Machine-learning estimates, not calculations

rhombohedral perovskite LAO, complex formed by Si incorporated on the Al sublattice and Zr incorporated on the La sublattice
functional: ML-predicted HSE06 hybrid DFT
Eb for neutral defects (positive = bound): 0.07 eV